Machine-learning estimates, not calculations

According to surrogate r²SCAN+rVV10, Re(0001)/VN(110) (rock salt structure) (remark: this method has passed no lab check, and failed one on pairs that react) has a work of separation W_sep of 3.94 J/m^2.
At the surrogate r²SCAN+rVV10 level, cubic NbO(100)/hexagonal YCu5(0001) shows a work of separation W_sep of 3.19 J/m^2.